# Values estimated by a neural network for real and hypothetical materials

When monoclinic ordered CsGe₀.₅Si₀.₅ [C2/c, no. 15] (calculated at 300 K) is calculated with ML-DFT (r2SCAN), the isotopically pure lattice thermal conductivity is 0.30 W m-1 K-1.
We ran ML-DFT (r2SCAN) on Sr2Sn [Fm-3m] (temperature: 300) and found that its directionally averaged lattice thermal conductivity κl at 300 K for a monoisotopic composition (Peierls–Boltzmann equation, r2SCAN) is 4 W m-1 K-1.
We ran ML-DFT (r2SCAN) on La4Ti3O12 [R-3] (at 300 K) and found that its isotopically pure lattice thermal conductivity is 2.8 W m-1 K-1.
We ran ML-r2SCAN+rVV10 on Cs2RbTaTe4 [I-42m] and found that its directionally averaged lattice thermal conductivity κl at 300 K for a monoisotopic composition (Peierls–Boltzmann equation, r2SCAN) is 0.29 W m-1 K-1.
We ran ML-DFT (r2SCAN) on orthorhombic GeLi₂O₃ [Cmc2₁, no. 36] and found that its directionally averaged lattice thermal conductivity κl at 300 K for a monoisotopic composition (Peierls–Boltzmann equation, r2SCAN) is 13 W m-1 K-1.
We ran ML-DFT (r2SCAN) on BiO(NO3) [Cmme] and found that its directionally averaged lattice thermal conductivity κl at 300 K for a monoisotopic composition (Peierls–Boltzmann equation, r2SCAN) is 1.3 W m-1 K-1.
We ran ML-DFT (r2SCAN) on monoclinic Ba₃Nb₃₂O₅₆Ti [Pm, no. 6] (calculated at 300 K) and found that its isotopically pure lattice thermal conductivity is 4 W m-1 K-1.
When cubic GeIn₄Te₄ [I4̄3m, no. 217] is calculated with ML-DFT (r2SCAN), the directionally averaged lattice thermal conductivity κl at 300 K for a monoisotopic composition (Peierls–Boltzmann equation, r2SCAN) is 2.8 W m-1 K-1.